Estimates for ideal, clean interfaces

[estimated r2SCAN+rVV10] trigonal silver subfluoride (10-10)/monoclinic molybdenum dioxide (100) stack: work of separation = 1.58 J/m²
[estimated r2SCAN+rVV10] monoclinic titanium trisulfide (10-1)/cubic thallium hexachloroplatinate (110) stack: work of separation = 0.3 J/m²